Approximate values from a learned model for real and hypothetical materials (not simulated directly)

## Ca5(AlO3)3F (space group Cm), F hopping between interstitial positions, ion charge: -1, path: the easiest
ML-HSE06 on a learned potential's paths results
migration barrier: 0.43 eV

## Y4ZnTe3 (space group R-3m), Y migration by the vacancy mechanism, path: the easiest
ML-r2SCAN+rVV10 on a learned potential's paths results
migration barrier: 1.57 eV

## magnesium difluoride (MgF2) (space group I41/amd), F hopping between interstitial positions, ion charge: -1, path: the easiest
ML-HSE06 on a learned potential's paths results
migration barrier: 0.01 eV

## Zn4Se3O (space group P-43m), Zn hopping between interstitial positions, ion charge: 2, path: the easiest
ML-HSE06 on a learned potential's paths results
migration barrier: 0.55 eV

## AgTa(PO4)2 (space group C2/m), Ag vacancy hopping, ion charge: 2, path: the easiest
ML-HSE06 on a learned potential's paths results
migration barrier: 0.88 eV

## SrZn13S14 (space group P3), Zn hopping between interstitial positions, ion charge: 1, path: the easiest
ML-r2SCAN+rVV10 on a learned potential's paths results
migration barrier: 0.67 eV

## BeZnO2 (space group Pmc21), Be vacancy hopping, ion charge: 2, path: the easiest
ML-r2SCAN on a learned potential's paths results
migration barrier: 1.73 eV

## IrN2O7 (space group Cm), O migration by the interstitial mechanism, path: the easiest
ML-r2SCAN+U on a learned potential's paths results
migration barrier: 0.67 eV

## LaScNi5Ge4 (space group C2/m), Ge migration by the vacancy mechanism, path: the easiest
ML-r2SCAN on a learned potential's paths results
migration barrier: 1.23 eV

## K2Cu(NO3)4 (space group P21/c), K hopping between interstitial positions, ion charge: 1, path: the easiest
ML-HSE06 on a learned potential's paths results
migration barrier: 0.52 eV

## BaMgSn2Se6 (space group P212121), Sn migration by the vacancy mechanism, charge: 1, path: the easiest
ML-r2SCAN+rVV10 on a learned potential's paths results
migration barrier: 0.79 eV

## BaCuYS3 (space group Cmcm), Cu migration by the interstitial mechanism, charge: 1, path: the easiest
ML-r2SCAN on a learned potential's paths results
migration barrier: 0.55 eV

## Al8As7N (space group F-43m), Al hopping between interstitial positions, ion charge: 3, path: the easiest
ML-r2SCAN+rVV10 on a learned potential's paths results
migration barrier: 1.25 eV

## CaPd7Te2 (space group I4/mmm), Pd vacancy hopping, path: the easiest
ML-r2SCAN on a learned potential's paths results
migration barrier: 0.65 eV

## Li2FeScO4 (space group P42/nmc), O vacancy hopping, ion charge: -2, path: the easiest
ML-r2SCAN+U on a learned potential's paths results
migration barrier: 0.86 eV

## Sr4Bi2O (space group P4/nmm), Sr vacancy hopping, ion charge: 2, path: the easiest
ML-HSE06 on a learned potential's paths results
migration barrier: 0.81 eV

## ordered inverse spinel dimagnesium titanate, O vacancy hopping, ion charge: -2, path: the easiest
ML-r2SCAN on a learned potential's paths results
migration barrier: 0.76 eV

## Ca4Bi2O (space group I4/mmm), Ca vacancy hopping, ion charge: 2, path: the easiest
ML-r2SCAN+rVV10 on a learned potential's paths results
migration barrier: 0.95 eV

## SrGaSi2O6 (space group P-1), Sr vacancy hopping, ion charge: 2, path: the easiest
ML-HSE06 on a learned potential's paths results
migration barrier: 2.31 eV

## B4SbP3 (space group P-43m), B vacancy hopping, ion charge: 3, path: the easiest
ML-r2SCAN+rVV10 on a learned potential's paths results
migration barrier: 3.11 eV

## Zn4TeS3 (space group P-43m), Zn hopping between interstitial positions, ion charge: 2, path: the easiest
ML-HSE06 on a learned potential's paths results
migration barrier: 0.49 eV

## Ag2CdGeSe2S2 (space group C2), Ag vacancy hopping, ion charge: 1, path: the easiest
ML-HSE06 on a learned potential's paths results
migration barrier: 0.50 eV

## Sr2ZnSb2 (space group Ibam), Zn hopping between interstitial positions, ion charge: 2, path: the easiest
ML-r2SCAN+rVV10 on a learned potential's paths results
migration barrier: 0.72 eV

## strontium pyroniobate (Sr2Nb2O7) (space group Cmc21), Sr vacancy hopping, ion charge: 2, path: the easiest
ML-HSE06 on a learned potential's paths results
migration barrier: 2.30 eV

## BP (space group F-43m), B migration by the interstitial mechanism, charge: 3, path: the easiest
ML-r2SCAN on a learned potential's paths results
migration barrier: 0.94 eV

## Y2MgAg2 (space group P4/mbm), Ag migration by the interstitial mechanism, path: the easiest
ML-r2SCAN on a learned potential's paths results
migration barrier: 0.30 eV

## La12Cu9Pd3Rh10 (space group Fm-3m), Cu vacancy hopping, path: the easiest
ML-r2SCAN on a learned potential's paths results
migration barrier: 1.19 eV

## BaCa2ZnS4 (space group Cmcm), S vacancy hopping, ion charge: -2, path: the easiest
ML-r2SCAN on a learned potential's paths results
migration barrier: 1.25 eV

## Bi2Te2S (space group R-3m), Bi vacancy hopping, ion charge: 3, path: the easiest
ML-r2SCAN+rVV10 on a learned potential's paths results
migration barrier: 1.37 eV

## InBN2 (space group Pmc21), N migration by the vacancy mechanism, charge: -3, path: the easiest
ML-HSE06 on a learned potential's paths results
migration barrier: 1.78 eV

## CuInIBr3 (space group P1), Cu migration by the interstitial mechanism, charge: 1, path: the easiest
ML-HSE06 on a learned potential's paths results
migration barrier: 0.27 eV

## Sr4GeP4 (space group P-43n), Sr migration by the interstitial mechanism, charge: 3, path: the easiest
ML-r2SCAN on a learned potential's paths results
migration barrier: 0.61 eV